Compound, Space group, Functional, Result
La2HfPt4As3, P-4m2, ML-r²SCAN, unscreened plasma energy of free electrons 2.58 eV
monoclinic Sc5Gd11O24, "C2, No. 5", ML-r²SCAN, elastic constant (C66) 67.6 GPa
monoclinic TiHf2S6, "C2/m, No. 12", ML-r2SCAN + SOC, conduction spin splitting coefficient α 0.0000 eV Å
MgNi(BO3)2, R-3, ML-r2SCAN+U, hole density of states mass 8.0 m_e